These calculated values have been blurred a little, so none is exact.

With approximate DFT (r2SCAN), the migration barrier for 3D diffusion for V_As-mediated P_As diffusion in zinc-blende GaAs (F-43m, singly positive) is about 2.65 eV.
For C migration by the interstitial mechanism in Al2O3 (C2/m, θ-phase, charge -2), approximate hybrid DFT (HSE06) gives the ΔE_m ([0 1 0] direction) as about 1.06 eV.
Approximate DFT (r2SCAN) predicts the migration barrier for 3D diffusion for Ti migration by the vacancy mechanism in ZnSe (F-43m, zinc-blende, on Zn's site, paired with a vacancy of Zn, charge 0) to be about 1.55 eV.
The migration barrier for 3D diffusion obtained with approximate DFT (r2SCAN) for antimony hopping between interstitial positions in corundum Al2O3 (R-3c, net charge +5) (remark: In r2SCAN a form with the displaced host atom further from the guest, or the host further rearranged, lies up to 0.7 eV below the lowest compact form) is 4.87 eV.
The approximate DFT (r2SCAN) result for the ΔE_m ([0 1 0] direction) of Cu migration by the vacancy mechanism in NiSi (Pnma, orthorhombic, on Ni's site, paired with a vacancy of Ni) is 2.57 eV.
In this work, the 2D migration barrier in the (0 0 1) plane for V_Al-mediated Si_Al diffusion in corundum Al2O3 (R-3c, doubly negative) at the approximate hybrid DFT (HSE06) level is about 2.5 eV.
The approximate DFT (r2SCAN) value of the migration barrier for 3D diffusion for tungsten hopping between interstitial positions in zinc-blende ZnS (F-43m, net charge 0) (remark: The program warned of excitonic_instability at the lowest form or on the highest hop, so an electronic state may not be the lowest; At the highest saddle the closed shell isn't the lowest electronic state; If the spin changes on the way, to 4 unpaired electrons, the barrier in r2SCAN could be as low as 0.61 eV; If the spin changes on the way, to 4 unpaired electrons, the barrier in HSE06 could be as low as 0.64 eV; If the spin changes on the way, to 2 unpaired electrons, the barrier in r2SCAN in the smaller cell could be as low as 0.98 eV) is 1.45 eV.
In the case of Pt migration by the interstitial mechanism in Ga2O3 (C2/m, β-phase, charge +2), the ΔE_m ([0 1 0] direction) from approximate DFT (r2SCAN) is about 1.2 eV.
Approximate DFT (r2SCAN) puts the ΔE_m ([0 0 1] direction) for titanium hopping between interstitial positions in rutile SnO2 (P4_2/mnm, net charge +4) (remark: The lowest form's or the saddle's largest moves, in the smaller cell and then in HSE06, add up to over 0.8 Å, so HSE06's value is less sure) at about 0.84 eV.
Evaluating the migration barrier for 3D diffusion for hafnium hopping between interstitial positions in zinc-blende InP (F-43m, net charge +4) with approximate DFT (r2SCAN) gives about 2.59 eV.
For platinum hopping between interstitial positions in zircon-type ZrSiO4 (I4_1/amd, doubly positive), approximate DFT (r2SCAN) gives the ΔE_m ([0 0 1] direction) as 1.3 eV.
Here the 2D migration barrier in the (0 0 1) plane for silver hopping between interstitial positions in hexagonal BN (P6_3/mmc, singly positive) is given by approximate DFT (r2SCAN) as 0.2 eV.
As for iron hopping between interstitial positions in wurtzite BeO (P6_3mc, net charge 0, unpaired electrons: 2), the 2D migration barrier in the (0 0 1) plane with approximate hybrid DFT (HSE06) comes out at about 0.76 eV.
